Estimates for ideal, clean interfaces

D88 Ti<sub>5</sub>Si<sub>3</sub>(0001)/trigonal MgI<sub>2</sub>(0001) interface by surrogate r2SCAN+rVV10 (remark: this method failed a lab check: work of separation) → ideal work of separation (W<sub>sep</sub>) 0.62 J m-2
orthorhombic PtSi(100)/cubic Fe(100) interface by surrogate r2SCAN+rVV10 → ideal work of separation (W<sub>sep</sub>) 3.96 J m-2
Hf(0001) on C(0001) (graphite structure) by surrogate r2SCAN+rVV10 (remark: this method failed its lab check) → separation work 1.07 J m-2
rhombohedral Y<sub>6</sub>WO<sub>12</sub>(01-12)/tetragonal MnF<sub>2</sub>(100) interface by surrogate r2SCAN+rVV10 → ideal work of separation (W<sub>sep</sub>) 1.13 J m-2
cubic CoAl(110)/hexagonal Hf<sub>5</sub>Si<sub>3</sub>(10-10) interface by surrogate r2SCAN+rVV10 → ideal work of separation (W<sub>sep</sub>) 4.1 J m-2
cubic MgAl<sub>2</sub>O<sub>4</sub>(111)/rhombohedral CrCl<sub>3</sub>(0001) interface by surrogate r2SCAN+rVV10 → ideal work of separation (W<sub>sep</sub>) 0.41 J m-2
tetragonal Pt<sub>2</sub>Si(100)/tetragonal Mo<sub>2</sub>N(001) interface by surrogate r2SCAN+rVV10 → ideal work of separation (W<sub>sep</sub>) 2.91 J m-2
orthorhombic Y<sub>4</sub>C<sub>5</sub>(010)/rhombohedral Pd<sub>20</sub>Te<sub>7</sub>(11-20) interface by surrogate r2SCAN+rVV10 → ideal work of separation (W<sub>sep</sub>) 2.83 J m-2
Pm-3m VIr3(100) on Pm-3m CsPbBr3(100) by surrogate r2SCAN+rVV10 (remark: this method failed a lab check: work of separation) → ideal work of separation (W<sub>sep</sub>) 1.44 J m-2
cubic LiI(111)/monoclinic Bi<sub>2</sub>O<sub>3</sub>(10-1) interface by surrogate r2SCAN+rVV10 → ideal work of separation (W<sub>sep</sub>) 0.59 J m-2
cubic Ca(111)/hexagonal NbSi<sub>2</sub>(10-11) interface by surrogate r2SCAN+rVV10 → ideal work of separation (W<sub>sep</sub>) 2.24 J m-2
orthorhombic Mo<sub>2</sub>C(010)/triclinic CaGe<sub>2</sub>O<sub>5</sub>(010) interface by surrogate r2SCAN+rVV10 (remark: this method failed a lab check: work of separation) → ideal work of separation (W<sub>sep</sub>) 1.49 J m-2
Pm-3m LaAlO3(110) on P42/nmc ZrO2(100) by surrogate r2SCAN+rVV10 → ideal work of separation (W<sub>sep</sub>) 2.03 J m-2
chalcopyrite CaGeN<sub>2</sub>(001)/hexagonal MoS<sub>2</sub>(0001) interface by surrogate r2SCAN+rVV10 → ideal work of separation (W<sub>sep</sub>) 0.61 J m-2
α-GaF<sub>3</sub>(01-12)/orthorhombic CaSnO<sub>3</sub>(010) interface by surrogate r2SCAN+rVV10 → ideal work of separation (W<sub>sep</sub>) 0.79 J m-2
orthorhombic YGe<sub>3</sub>(001)/hexagonal K<sub>3</sub>Bi(0001) interface by surrogate r2SCAN+rVV10 (remark: this method failed a lab check: work of separation) → ideal work of separation (W<sub>sep</sub>) 0.8 J m-2
cubic Nb<sub>3</sub>Ge(110)/cubic CdTe(110) interface by surrogate r2SCAN+rVV10 (remark: this method failed a lab check: work of separation) → ideal work of separation (W<sub>sep</sub>) 1.94 J m-2
cubic Laves phase ScNi<sub>2</sub>(100)/trigonal Nd<sub>2</sub>O<sub>2</sub>S(0001) interface by surrogate r2SCAN+rVV10 (remark: this method failed a lab check: work of separation) → ideal work of separation (W<sub>sep</sub>) 1.81 J m-2
P-62m TaN(11-20) on C2/m SrBi2O4(100) by surrogate r2SCAN+rVV10 (remark: this method failed a lab check: work of separation) → ideal work of separation (W<sub>sep</sub>) 0.48 J m-2
rhombohedral Ti<sub>5</sub>Al<sub>2</sub>C<sub>3</sub>(0001)/hexagonal Re(0001) interface by surrogate r2SCAN+rVV10 → ideal work of separation (W<sub>sep</sub>) 5.16 J m-2
Pnma CoB(001) on I4/mcm Zr2Ni(110) by surrogate r2SCAN+rVV10 → ideal work of separation (W<sub>sep</sub>) 5.1 J m-2
hexagonal NbSe<sub>2</sub>(0001)/vacancy-ordered double perovskite Cs<sub>2</sub>ZrCl<sub>6</sub>(100) interface by surrogate r2SCAN+rVV10 (remark: this method failed a lab check: work of separation) → ideal work of separation (W<sub>sep</sub>) 0.14 J m-2
stannite-type Ag<sub>2</sub>ZnSnS<sub>4</sub>(001)/hexagonal InN(10-10) interface by surrogate r2SCAN+rVV10 → ideal work of separation (W<sub>sep</sub>) 0.93 J m-2
K(110)/SrHfO<sub>3</sub>(001) interface by surrogate r2SCAN+rVV10 (remark: this method failed a lab check: a work of adhesion's change between two substrates) → separation work 0.57 J m-2
P63/mmc C(0001) on P4/mbm KAlF4(001) by surrogate r2SCAN+rVV10 (remark: this method failed a lab check: work of separation) → ideal work of separation (W<sub>sep</sub>) 0.16 J m-2
Pm-3m TmMg(100) on R-3m Bi(01-12) by surrogate r2SCAN+rVV10 → ideal work of separation (W<sub>sep</sub>) 2.04 J m-2
orthorhombic NiGe(101)/orthorhombic ScGe(111) interface by surrogate r2SCAN+rVV10 → ideal work of separation (W<sub>sep</sub>) 2.57 J m-2
hexagonal Ru<sub>2</sub>B<sub>3</sub>(10-12)/rhombohedral Bi<sub>2</sub>Se<sub>3</sub>(0001) interface by surrogate r2SCAN+rVV10 (remark: this method failed a lab check: work of separation) → ideal work of separation (W<sub>sep</sub>) 1.08 J m-2
tetragonal Nb<sub>5</sub>Te<sub>4</sub>(100)/hexagonal Be(10-10) interface by surrogate r2SCAN+rVV10 → ideal work of separation (W<sub>sep</sub>) 0.71 J m-2
antifluorite Rh<sub>2</sub>P(111)/tetragonal FePd(101) interface by surrogate r2SCAN+rVV10 → ideal work of separation (W<sub>sep</sub>) 2.93 J m-2
hexagonal Ho(10-11)/tetragonal NbP(101) interface by surrogate r2SCAN+rVV10 → ideal work of separation (W<sub>sep</sub>) 3.99 J m-2
hexagonal Co(0001)/cubic ScB<sub>12</sub>(111) interface by surrogate r2SCAN+rVV10 → ideal work of separation (W<sub>sep</sub>) 5.71 J m-2